Estimated by a model fitted to DFT

MgCu2-type YNi2(111) covered by cubic TiW(111) [bcc (111)] by estimated r²SCAN+rVV10 → work of separation 3.9 J/m²
Zr(0001)/SiO2(001) (α-cristobalite structure) interface by estimated r²SCAN+rVV10 (remark: this method failed a lab check: a work of adhesion's change between two substrates) → work of separation 3.2 J/m²
rutile-type IrO2(100) covered by cubic MgAu(100) by estimated r²SCAN+rVV10 → work of separation 3.6 J/m²
tetragonal BaO2(110) covered by hexagonal Ta3AlC2(0001) by estimated r²SCAN+rVV10 (remark: this method failed a lab check: work of separation) → work of separation 2 J/m²